Estimates, from a fitted model

# ML-estimated band gap [electronvolts]; ML-estimated thermal conductivity [W m⁻¹ K⁻¹]; ML-estimated high-frequency dielectric constant; ML-estimated highest phonon frequency [cm⁻¹]
K2GeCu2S4: 2.5 1.19 4.9 408
Cu0.45Ag0.5In0.8Ga0.2Te2: 1.0 1.36 9 195
EuMgGeSe4: 2.1 1.12 5.9 307
Sr2Hf0.05Zr0.95GeO6: 4.8 4.43 4.0 808
CsGd0.3Sm0.7CdSe3: 2.6 0.68 5.3 216
VAg(BrO4)2: 2.2 0.99 4.6 944
Mg0.17Ga1.83O3: 5.1 7.7 3.5 770
ErP2LuO8: 8.3 6.7 3.1 1087
cubic AlAs0.5N0.5 (Fm-3m): 1.8 10.4 9 560
YIn0.84Cr0.16O3: 3.5 4.09 3.9 680
Lu2Se3: 2.4 3.08 6.4 199
SrNi3CN4: 1.4 5.8 6.6 1734
Zn0.75Mg0.25SiAs2: 1.8 6.5 10 421
YBSO2: 4.1 5.6 3.5 1468
Sr2CoN2: 1.1 3.52 5.8 732
NaNd0.97Sb0.03Te2 (R-3m): 1.9 1.38 6.9 154
Cd2H9Hf6N12Cl: 2.9 2.71 5.0 2505
CsSm0.9Y0.1GeO4: 5.1 1.61 3.3 818
cubic Al0.95As0.88Ga0.05Sb0.12 (F-43m): 1.9 15.8 9 391
CsLiTiO3: 4.2 1.54 3.4 813
Rb4GeTe4: 1.7 0.59 4.5 223
RbTbSe4: 1.7 1.06 6.9 249
CsGe4.25Si0.75BO12: 5.3 2.30 2.8 1213
NaCu0.8Ag0.2C2: 2.7 5.1 4.0 1972
Dy0.4Lu0.6VO4: 3.6 6.5 4.0 907
NaMg2Si4AgO10F2: 5.4 2.26 2.4 1099
MnAs4: 0.31 3.96 20 310
Rb2Hg3I8: 2.5 0.290 4.4 186
Li0.1Zn0.9Ge1.91Ga0.09N3: 3.1 15.3 5.0 827
SmNi2O5: 0.61 3.42 7.2 672
Lu0.21Tb0.79VO4: 3.6 6.8 4.0 892
Co1.94Mg0.06SnO4: 2.6 5.6 4.1 705